Machine-learning estimates, not calculations

## wurtzite AlN in P63mc, As_N-H_i complex
ML-estimated HSE06 results
binding energy (positive if they attract) (As_N(0) + H_i(+1) → As_N–H_i(+1)): 0.55 eV

## InGaZnO4 in P2/m, La on In's site next to interstitial In, an ordered alloy
ML-estimated HSE06 results
binding energy for La_In(0) + In_i(+3) → La_In–In_i(+3): 0.53 eV

## 4H-SiC in P63mc, Pd on the C sublattice next to B occupying one Si site
ML-estimated HSE06 results
binding energy for all-neutral constituents: 3.1 eV

## wurtzite ZnO, Ti substituting for Zn with the Cu-on-Zn substitution as its nearest neighbour
ML-predicted HSE06 results
defect-pair binding energy for Cu_Zn(0) + Ti_Zn(+1) → Cu_Zn–Ti_Zn(+1): 0.6 eV

## zinc-blende GaAs, Fe substituting for Ga paired with O occupying one As site at nearest-neighbour distance
surrogate HSE06 results
remark: shallow levels aren't counted
charge transition level (0/-2) below the conduction band minimum: 0.05 eV

## HfO2 in Pca21, Te occupying one O site next to C on the Hf sublattice
ML-predicted HSE06 results
remark: shallow levels aren't counted
-4/-5 level, VBM-referenced: 5.73 eV

## rhombohedral LaAlO3, B on La's site next to Br on O's site
ML-HSE06 results
remark: shallow levels aren't counted
ε(+5/+3) − E_V: 0.27 eV

## zinc-blende AlAs, first-neighbour pair formed by a vacancy on the Al sublattice and the Nb_Al substitutional defect
ML-predicted HSE06 results
defect-pair binding energy for Nb_Al(+1) + v_Al(-1) → Nb_Al–v_Al(0): 1.27 eV

## fcc Ir, interstitial B atom
surrogate r2SCAN results
migration enthalpy: 1.5 eV

## orthorhombic Si2N2O, boron at a silicon site next to substitutional antimony on the silicon sublattice
ML-predicted HSE06 results
remark: shallow levels aren't counted
energy of the +1/0 transition above the valence band top: 0.41 eV

## rock-salt MgO, Ti_Mg-Mg_i pair
estimated HSE06 results
neutral-state association energy: 1.04 eV

## wurtzite BeO, B_Be substitution paired with a N atom occupying an O site
surrogate HSE06 results
energy lowering upon pairing, B_Be(+1) + N_O(0) → B_Be–N_O(+1): 0.57 eV

## diamond, S on C's site next to interstitial K
ML-estimated HSE06 results
binding energy (positive if they attract) (between neutral defects): 2.55 eV

## β-Ga2O3, single Li atom replacing Ga directly beside one Re atom in place of a host Ga atom
ML-estimated HSE06 results
remark: shallow levels aren't counted
+2/+1 thermodynamic level below the CBM: 2.54 eV

## β-Si3N4, nearest-neighbor pair of interstitial O and an extra, interstitial Mn atom
ML-HSE06 results
binding energy associated with Mn_i(+1) + O_i(-2) → Mn_i–O_i(-1): 2.27 eV

## hafnon (hafnium(IV) silicate), defect pair of interstitial vanadium and Br on the O site
surrogate HSE06 results
remark: shallow levels aren't counted
transition level below conduction band (-1/-2): 1 eV

## Si-I, interstitial H next to interstitial Ni
surrogate HSE06 results
charge-neutral pair binding energy: 0.45 eV

## Al2O3, interstitially diffusing Cd in the +2 charge state, θ-phase
ML-r2SCAN results
hopping barrier for long-range diffusion: 0.85 eV

## cubic BN, Si replacing a B atom paired with a Ti atom occupying a B site
surrogate HSE06 results
remark: shallow levels aren't counted
transition level above valence band (+2/+1): 2.91 eV

## rutile GeO2 in P42/mnm, Cd on Ge's site next to La on Ge's site
ML-HSE06 results
remark: shallow levels aren't counted
0/-1 thermodynamic level (from VBM): 0.97 eV

## wurtzite GaN, interstitial O in the first coordination shell of In occupying one Ga site
surrogate HSE06 results
remark: shallow levels aren't counted
0/-2 level relative to the VBM: 2.48 eV

## low quartz (silica), complex formed by a F-for-O substitution and vanadium at an interstitial site
ML-predicted DFT-HSE06 results
complex binding energy (neutral pair from neutral constituents, positive if bound): 3.01 eV

## diamond-cubic Ge in Fd-3m, B_Ge-F_i complex
ML-HSE06 results
charge-conserving binding energy for B_Ge(-1) + F_i(-1) → B_Ge–F_i(-2): -0.2 eV

## zinc-blende InP in F-43m, nearest-neighbor pair of a Cl interstitial and a Ga_P substitution
estimated HSE06 results
binding energy (positive if they attract) (Ga_P(-1) + Cl_i(+1) → Ga_P–Cl_i(0)): 0.98 eV